Within ML-DD-r2SCANH with spin-orbit coupling, TeS2O9 (#147) is found to have an estimated band gap of 5.62 eV.

NdMo2SbO9 (C2/c) was studied in ML-DFT (r2SCAN), where its electron effective mass equals 3.1 electron masses.

TiN(001) on BaSO4(001) (baryte type) was studied in ML-r2SCAN+rVV10 with HSE06 band edges, where its electron barrier equals 2.44 eV.

Within ML-DFT (r2SCAN), Nb4Mo3Pt (P-1) is found to have an estimated band gap of 0.00 eV.

Within ML-DFT (r2SCAN), amorphous SiO2/HfO2 with an oxide layer of 75% Ra and 25% V (remark: a learned potential made the glass; this method failed a lab check; the HfO2 is largely crystalline) is found to have a threshold shift of -1.015 V.

Mn3Ga6Fe17Co6 (#6) was studied in ML-DFT (r2SCAN), where its shear modulus equals 71 GPa.

the In0.625Ga0.375P–Al0.5Ga0.5As heterointerface on a (001) GaAs substrate was studied in ML-HSE06 with spin–orbit coupling (remark: this method failed a lab check), where its hole barrier from the first layer into the second equals -0.14 eV.

Within ML-DFT (r2SCAN), (B,Th)Ox-inserted amorphous SiO2/HfO2 (inserted cations: 50% B, 50% Th) (remark: a learned potential made the glass; this method failed a lab check; the HfO2 is largely crystalline) is found to have a threshold shift of -0.330 V.